formula	theory	interface energy E$_{int}$ [J m-2]
PdTe contact to Si(111), with Zn segregated at the interface	ML-r2SCAN meta-GGA	0.18
Nb$_3$Ge contact to c-BN(110)	ML-r2SCAN meta-GGA	3.41
Cu$_3$Se$_2$ contact to Si(110), with P segregated at the interface	ML-r2SCAN meta-GGA	0.34
Zr$_2$Pd contact to Cd$_2$SeTe(110)	ML-r2SCAN meta-GGA	-0.04
Pt$_3$Ga contact to ZnS(001)	ML-r2SCAN meta-GGA	1.06
TaB$_2$ contact to AlGaAs$_2$(001)	ML-r2SCAN meta-GGA	1.32
LuSi on GaN(0001)	ML-r2SCAN meta-GGA	0.12
Sc$_5$Sn$_3$ contact to Cd$_2$SeTe(001)	ML-r2SCAN meta-GGA	-0.94
TiS contact to SiGe(001)	ML-r2SCAN meta-GGA	1.18
Pt$_3$Ga contact to AlN(0001)	ML-r2SCAN meta-GGA	1.54
Nb5Si3 on c-BN(001)	ML-r2SCAN meta-GGA	4.26
NbH2 on GaN(000-1)	ML-r2SCAN meta-GGA	-0.10
LaRh$_3$ contact to Ge(111)	ML-r2SCAN meta-GGA	-0.75
NiGa contact to 4H-SiC(000$\bar{1}$)	ML-r2SCAN meta-GGA	1.62
LaSn3 on BeTe(001)	ML-r2SCAN meta-GGA	-0.35
Fe$_2$B contact to Si(111), with Al segregated at the interface	ML-r2SCAN meta-GGA	1.72
TiRh$_3$ contact to β-Ga$_2$O$_3$(100)	ML-r2SCAN meta-GGA	0.35
Lu contact to InAs(110)	ML-r2SCAN meta-GGA	-3.23
WC on GaN(000-1)	ML-r2SCAN meta-GGA	2.36
Pd$_2$Ga contact to AlGaAs$_2$(110)	ML-r2SCAN meta-GGA	0.84
PdSn$_3$ contact to diamond(001)	ML-r2SCAN meta-GGA	4.21
YPd3 on CdSe(000-1)	ML-r2SCAN meta-GGA	0.08
NbTe2 on CdSe(10-10)	ML-r2SCAN meta-GGA	0.62
CaBi$_2$ contact to Si(110)	ML-r2SCAN meta-GGA	0.51
HfRh contact to ZnTe(001)	ML-r2SCAN meta-GGA	0.54
ErSb contact to GaP(001)	ML-r2SCAN meta-GGA	0.45
ZrRuSi on Si(001), with segregated Sn	ML-r2SCAN meta-GGA	1.09
Y3Au2 on Si(111)	ML-r2SCAN meta-GGA	-0.26
Cr$_3$Si contact to AlAs(001)	ML-r2SCAN meta-GGA	2.22
Lu$_5$Si$_3$ contact to Si(001), with Ge segregated at the interface	ML-r2SCAN meta-GGA	0.83
TaNi$_2$Ga contact to c-BN(001)	ML-r2SCAN meta-GGA	4.18